CeCsO6S2 (space group C2/c) was studied in ML-r2SCAN+U shifted to the HSE06 gap, where its direct absorption at 589 nm equals 0.0 per μm.

Within ML-DFT-r2SCAN, Ga2NbSb2 (space group P4/mbm) is found to have an elastic constant (C33) of 149 GPa.

amorphous In57Ge28Ag15 oxide was studied in ML-r2SCAN+rVV10 (remark: a learned potential made the glass), where its mean coordination of the cations equals 5.27.

La2Pt (space group R-3m) was studied in ML-r2SCAN+rVV10, where its vibrational free energy (1000 K) equals -585 meV/atom.

ordered PbHf0.2Ti0.8O3 (space group Cmm2) was studied in ML-DFT-r2SCAN, where its hole polaron binding equals 112 meV.

Co4InSc5 (space group P4/mmm) was studied in ML-DFT-r2SCAN, where its resistivity times mean free path along worst axis equals 40.2 ×10⁻¹⁶ Ω m².

Within ML-r2SCAN+rVV10, the O-terminated PtCoO2(0001) (delafossite structure)/tantalum(110) interface (remark: this method failed a lab check) is found to have a work of adhesion (at most twice the metal's surface energy) of 5.3 J/m².

Ag2CuHf4Mg3Ni6 (space group P-4m2) was studied in ML-DFT-r2SCAN, where its predicted band gap with spin-orbit coupling equals 0.00 eV.